Machine-learning estimates, not calculations

Compound & Method & Ideal work of separation (W_sep) [J m-2] \\
\hline
cubic VRh3(100) on a tetragonal SrNb4O6(001) substrate & ML-predicted r2SCAN+rVV10 & 2.01 \\